Rough figures, taken from calculations and perturbed at random.

System: interstitial Zr (Zr_i) diffusion in θ-Al2O3 (C2/m, q=+4) (remark: r2SCAN's barrier changed by +0.51 eV from the smaller supercell to the larger, so it may not be converged in the cell's size; In r2SCAN a form with the displaced host atom further from the guest, or the host further rearranged, lies up to 0.3 eV below the lowest compact form); functional: approximate r2SCAN; three-dimensional diffusion barrier (upper limit): about 3.16 eV.
The approximate r2SCAN data give the ε(1+/2+) − Ev for a Sr–La defect pair (Sr_Hf–La_Zr) in ordered Hf0.5Zr0.5O2 (Pc, ordered alloy phase) (remark: the host may rearrange around La_Zr–Sr_Hf(+2); the host may rearrange around La_Zr–Sr_Hf(+1)) as about -0.73 eV.
[approximate r²SCAN+rVV10 with HSE06 band edges] The conduction band discontinuity ΔEc (positive if higher in ZnTe) for tetragonal Ba2CaWO6(112) with a cubic ZnTe(110) overlayer is about 0.21 eV.
In this work, the Eb ((Mo_In–N_O)⁴⁺ formed from Mo_In³⁺ + N_O¹⁺, isolated defects minus complex) for a N–Mo defect pair (N_O–Mo_In) in cubic In2O3 (remark: the host may rearrange around Mo_In–N_O(+4)) at the approximate PBE0 level is about 0.01 eV.
The valence band discontinuity ΔEv (positive if higher in WSSe) for WTe2 on WSSe (remark: this method failed a lab check: barrier for holes), according to approximate r²SCAN+rVV10 with HSE06 band edges, is -0.18 eV.
Density functional theory with approximate HSE06 puts the migration energy in the (0 0 1) plane for Pd migration by the interstitial mechanism in LiTaO3 (R3c, rhombohedral, charge 0) (remark: In r2SCAN a form with the displaced host atom further from the guest, or the host further rearranged, lies up to 0.4 eV below the lowest compact form) at 0.5 eV.
When the Sb-doped a-Ti0.50Si0.50/Si contact (sample 14, dopant on Si site 1 in plane 4, with 4 Si neighbors) is treated with approximate r²SCAN (VASP, relaxed, k points: 4, spin orbit: False), the segregation energy relative to the bulk is -0.28 eV.
Note on a Si–In defect pair (Si_Ge–In_Ge) in Ge: minimum energy found with respect to the nearest pair for charge -1 and defect–defect distance 4.71 Å with approximate r2SCAN is 0.14 eV.
Property: electron barrier height shift; system: antimony replacing silicon at site 1 (surrounded by 2 Pt and 2 Si) in atomic plane 1 of sample 2 of an amorphous Pt0.50Si0.50 contact on silicon; approximate r²SCAN (Ansatz, on VASP's structure) value: -0.2 eV.
If you need the Eb (neutral pair from neutral constituents, isolated defects minus complex) for a S–S defect pair (S_O–S_O) in α-quartz SiO2 (P3221), approximate HSE06 gives about 0.39 eV.
With exchange and correlation described by approximate HSE06, the metastable ε(2+/3+) − Ev for a vacancy–F defect pair (V_O–F_O) in rutile GeO2 is 2.7 eV.
Within approximate r²SCAN with HSE06 band edges, the Schottky barrier to the conduction band for CoSi on top of Si(001), with Pt segregation (remark: this method failed its lab check) comes to 0.34 eV.
For the ideal work of separation of Fm-3m ZrO2(110) on F-43m BeTe(110), approximate r²SCAN+rVV10 yields about 1.13 J m-2.
Using approximate r2SCAN, we find that the ΔE_seg (GaN bulk → interface) for the P-on-N substitutional defect at the interface of AlN on (0001)-oriented GaN (sheet concentration of 2.85×10¹⁴ atoms/cm²) is about 0.0 eV.
The approximate r²SCAN+rVV10 with HSE06 band edges data give the Schottky barrier to the conduction band for the tetragonal TiAlN2(001) [rock salt (100)]/orthorhombic BaTiO3(100) contact (remark: this method failed a lab check: a barrier's change between two metals on one substrate) as about 0.99 eV.
Method: approximate r2SCAN; property: three-dimensional migration energy; structure: interstitial In (In_i) diffusion in Si (q=+1); value: 1.38 eV.
With approximate HSE06, the Eb (Fermi energy at the valence band edge, isolated defects minus complex) for a S–Ga defect pair (S_O–Ga_Si) in alpha-quartz SiO2 (P3221) (remark: Ga_Si–S_O(+3) has rearranged away from the named sites; Ga_Si–S_O(+3) may not be converged; S_O(+2) may not be converged; the host may rearrange around S_O(+2)) is about 4.78 eV.
